ML-r²SCAN gives NdRh4C4 [C222] a lowest plasma frequency of 2.3 eV.
ML-r²SCAN predicts that hexagonal Ti2Mn3P [#194] has a lowest plasma frequency of 1.8 eV.
ML-r²SCAN gives La12Ga10PdRh [Immm] a lowest plasma frequency of 1.7 eV.
ML-r2SCAN+rVV10 gives monoclinic Sr7SbS5 [#12] a lowest plasma frequency of 0.6 eV.
ML-r²SCAN predicts that Ni5Ir4Ag4 [I4/m] has a lowest plasma frequency of 2.7 eV.
ML-r²SCAN gives orthorhombic Zr3NiIr2In2Ga [#38] a lowest plasma frequency of 1.2 eV.
ML-r²SCAN gives orthorhombic BaPt3GaSi [#63] a lowest plasma frequency of 2.5 eV.
ML-r²SCAN predicts that orthorhombic TaNbMo4 [#65] has a lowest plasma frequency of 6.5 eV.